ML-HSE06+SOC predicts that a MgS/InxAl1−xSb (x = 0.25) heterostructure (substrate: InP0.25Sb0.75(001)) (remark: this method failed a lab check) has an electron barrier from the first layer into the second of 0.30 eV.
ML-HSE06+SOC gives an InAs/Zn0.75Mg0.25S0.25Se0.75 heterostructure (substrate: AlAs0.75P0.25(001)) (remark: this method failed a lab check) an electron barrier from the first layer into the second of 0.82 eV.
ML-HSE06+SOC predicts that an InxGa1−xP (x = 0.75)/InxGa1−xAs (x = 0.25) heterostructure (substrate: Si0.75Ge0.25(001)) (remark: this method failed a lab check) has an electron barrier from the first layer into the second of -0.13 eV.
ML-HSE06+SOC gives a Zn0.375Cd0.625S0.0625Se0.9375/In0.125Al0.75Ga0.125As0.875P0.125 heterostructure (substrate: GaSb(110)) (remark: this method failed a lab check) an electron barrier from the first layer into the second of 0.46 eV.